crystal; method; electron barrier [eV]
Pd(001)–CaSnO3(001) (orthorhombic perovskite structure) interface; ML-r²SCAN+rVV10 with HSE06 band edges; 1.25
Cu(111)–KTaO3(110) (cubic perovskite structure) interface; ML-r²SCAN+rVV10 with HSE06 band edges; -0.35